Estimates, from a fitted model

compound | ML-estimated highest phonon frequency [cm⁻¹]
Cs2RbTbCl6 = 274
NO4 = 1903
K3NdP2O8 (Cc) = 1085
Sr8Tc2Ni3S3O24 = 1044
HgC2N0.58O1.42 = 2362
SN2 = 1767
Ca2Be2SiC = 696
PrPO3 = 929